# Learned estimates of DFT results for materials that may not exist (not calculations)

We ran ML-r2SCAN meta-GGA on triclinic Eu₄Hf₃O₁₂ (space group P1̄) (evaluated at temperature T = 300 K) and found that its lattice thermal conductivity is 5 W m⁻¹ K⁻¹.
We ran ML-r²SCAN+U on monoclinic Ba₂O₂₂Ti₁₃ (space group P2₁) (evaluated at temperature T = 300 K) and found that its lattice thermal conductivity is 3.4 W m⁻¹ K⁻¹.
When Th2MnPt2Pb2Se2 (space group P63) (at 300 K) is calculated with ML-r2SCAN meta-GGA, the lattice thermal conductivity is 1.0 W m⁻¹ K⁻¹.
We ran ML-r²SCAN+U on monoclinic MnO₇Sb₂Sr (space group C2/m) (evaluated at temperature T = 300 K) and found that its lattice thermal conductivity is 4 W m⁻¹ K⁻¹.
We ran ML-r²SCAN+rVV10 on monoclinic HgHo₂O₄ (space group C2/m) (evaluated at temperature T = 300 K) and found that its lattice thermal conductivity is 5 W m⁻¹ K⁻¹.
When monoclinic C₄H₆O₃ (space group P2₁/c) (evaluated at temperature T = 300 K) is calculated with ML-r²SCAN+rVV10, the lattice thermal conductivity is 2.0 W m⁻¹ K⁻¹.
When orthorhombic Fe₂GaO₆Sc (space group Ibam) (evaluated at temperature T = 300 K) is calculated with ML-r²SCAN+U, the lattice thermal conductivity is 10 W m⁻¹ K⁻¹.
We ran ML-r²SCAN+rVV10 on BaCaZnSbAs (space group R3m) (at 300 K) and found that its lattice thermal conductivity is 2.0 W m⁻¹ K⁻¹.
When orthorhombic Be₃CdSe₈Zn₄ (space group Cmm2) (evaluated at temperature T = 300 K) is calculated with ML-r2SCAN meta-GGA, the lattice thermal conductivity is 8 W m⁻¹ K⁻¹.
We ran ML-r²SCAN+rVV10 on orthorhombic CsS₆SmV₃Zn (space group Pbcn) (evaluated at temperature T = 300 K) and found that its lattice thermal conductivity is 2.2 W m⁻¹ K⁻¹.
We ran ML-r²SCAN+rVV10 on rhombohedral Bi₂Mg₂Se₆ (space group R3̄) (evaluated at temperature T = 300 K) and found that its lattice thermal conductivity is 1.8 W m⁻¹ K⁻¹.
We ran ML-r2SCAN meta-GGA on tetragonal Ag₂BeSiTe₄ (space group I4̄) (evaluated at temperature T = 300 K) and found that its lattice thermal conductivity is 1.5 W m⁻¹ K⁻¹.